Surrogate-model predictions

ML-estimated r2SCAN meta-GGA run on N2OSi2 [No. 36], migration of the vanadium interstitial, orthorhombic, q = +3 finished: migration barrier = 0.88 eV
ML-estimated HSE06 hybrid DFT run on In2O3 [No. 206], migration of the nitrogen interstitial, bixbyite, q = +5 finished: migration barrier = 1.62 eV
ML-estimated r2SCAN meta-GGA run on AsB [No. 216], migration of the molybdenum interstitial, zinc-blende, q = 0 finished: migration barrier = 2.53 eV
ML-predicted r2SCAN meta-GGA run on ordered In0.5Ga0.5As [No. 115], migration of the tin interstitial, ordered zinc-blende, q = +4 finished: migration barrier = 1.51 eV